Estimated by a model fitted to DFT

{"formula": "Pm-3m PrHg(111) on Fd-3m NdMg2(111)", "xc": "ML-r²SCAN+rVV10", "work of separation W_sep [J/m^2]": 2.02}
{"formula": "Y2C(0001) (R-3m) on LaSe(100) (Fm-3m)", "xc": "ML-r²SCAN+rVV10", "work of separation W_sep [J/m^2]": 1.21}
{"formula": "Pm-3m YMg(110) on Cmcm VB(010)", "xc": "ML-r²SCAN+rVV10", "work of separation W_sep [J/m^2]": 3.21}
{"formula": "Ta2Si(112) (I4/mcm) on Ti2AlN(0001) (P63/mmc)", "xc": "ML-r²SCAN+rVV10", "work of separation W_sep [J/m^2]": 4.68}